| compound | symmetry | system | functional | result |
|---|---|---|---|---|
| LuAlS3 | Pna21 | - | ML-r2SCAN | hole effective mass m_p* 2.6 m0 |
| Ra3Ni3H22C16 | P4/nmm | carriers: holes | ML-HSE06 with spin-orbit coupling where it matters, averaged at 300 K | average hole effective mass (HSE06) 1.5 m0 |
| Sr2SbTlCr2O7 | No. 46 | - | ML-r²SCAN+U | hole effective mass m_p* 4 m0 |
| Rb4Ti8SbMoO23 | No. 176 | - | ML-r2SCAN | hole effective mass m_p* 21 m0 |
| Sc3PrS6 | No. 11 | - | ML-r2SCAN | hole effective mass m_p* 0.7 m0 |
| Mo2AcCsO8 | No. 2 | - | ML-r2SCAN | hole effective mass m_p* 8 m0 |
| Er3AsS6 | No. 58 | - | ML-r2SCAN | hole effective mass m_p* 0.9 m0 |
| C8H15B9O2Sb | No. 4 | - | ML-r²SCAN+rVV10 | hole effective mass m_p* 10 m0 |